Q: What does ML-r²SCAN+rVV10 shifted to the HSE06 gap give for InGeSbO6 (P31m)?
A: The n (E ∥ c, λ = 589 nm) is 1.95.

Q: What does ML-r²SCAN shifted to the HSE06 gap give for Bi2HgO4 (I4/mmm)?
A: The n (E ∥ c, λ = 589 nm) is 2.65.

Task: estimate the ML-r²SCAN+rVV10 shifted to the HSE06 gap result for Na2HoScSe4 (R-3m).
Answer: n (E ∥ c, λ = 589 nm) 2.43

Task: estimate the ML-r²SCAN+U shifted to the HSE06 gap result for Ba3V2Co3Si6PdO24 (P21).
Answer: n (E ∥ c, λ = 589 nm) 1.88

Q: What does ML-r²SCAN shifted to the HSE06 gap give for Cs3AgMo2O8 (P-3m1)?
A: The n (E ∥ c, λ = 589 nm) is 1.90.

Q: What does ML-r²SCAN+U shifted to the HSE06 gap give for TiZn3O6 (Cmmm)?
A: The n (E ∥ c, λ = 589 nm) is 2.49.

Q: What does ML-r²SCAN shifted to the HSE06 gap give for LiNH2 (Fddd)?
A: The n (E ∥ c, λ = 589 nm) is 1.60.

Q: What does ML-r²SCAN+rVV10 shifted to the HSE06 gap give for Au2Se (R3m)?
A: The n (E ∥ c, λ = 589 nm) is 3.35.

Task: estimate the ML-r²SCAN+rVV10 shifted to the HSE06 gap result for TbAg3Te3 (R-3).
Answer: n (E ∥ c, λ = 589 nm) 3.93

Q: What does ML-r²SCAN shifted to the HSE06 gap give for Rb2LiVS4 (Pc)?
A: The n (E ∥ c, λ = 589 nm) is 2.37.

Task: estimate the ML-r²SCAN+U shifted to the HSE06 gap result for RaMn2Si2O7 (Imm2).
Answer: n (E ∥ c, λ = 589 nm) 1.73

Q: What does ML-r²SCAN shifted to the HSE06 gap give for K7Sr3Ta7B2O27 (C2/c)?
A: The n (E ∥ c, λ = 589 nm) is 1.97.